Estimated by a model fitted to DFT

compound  method  remark  work of separation [J/m²]
LaFeO3(110) [Pnma] with a Ti3Al(0001) [P63/mmc] overlayer  ML-predicted r2SCAN+rVV10  this method failed a lab check: work of separation  3.05